Estimates, from a fitted model

Each compound, then its ML-estimated Debye temperature θ_D [K]
Zr2Ni0.1Co0.9 [I4/mcm, tetragonal] | 243
CeGe3Pd | 255
PNi2Ga [Fm-3m] | 334
Ti0.8Cr0.2B2 [P6/mmm, hexagonal] | 1117
TlGa5Se8 [C2/m, monoclinic] | 209
LaSi2Ni4I6Br | 163
Mg0.28Co0.72 [Fm-3m, cubic] | 392
Ce2Al8Cd3In4 | 258